Estimates for ideal, clean interfaces

cubic ZnS(110) deposited on cubic BAs(110) / surrogate r2SCAN+rVV10 / work per unit area to separate the interface into two free surfaces: 0.76 J m-2
tetragonal AlGaAs$_{2}$(100) [zincblende (110)] deposited on 1:2 ordered perovskite Ba$_{3}$MgNb$_{2}$O$_{9}$(10$\bar{1}$2) / surrogate r2SCAN+rVV10 / work per unit area to separate the interface into two free surfaces: 1.2 J m-2